Predictions of a model fitted to DFT for known or invented materials (not first-principles results).

Formula; Space group; Case; Method; Result
lithium zirconium nitride (LiZr6N); C2/c, No. 15; neutral V_Li center, Li-rich; ML-DFT-r2SCAN; defect formation energy 1.57 eV
La12GeSi5 (130) surface; Immm, No. 71; -; ML-DFT-r2SCAN; work function 2.78 eV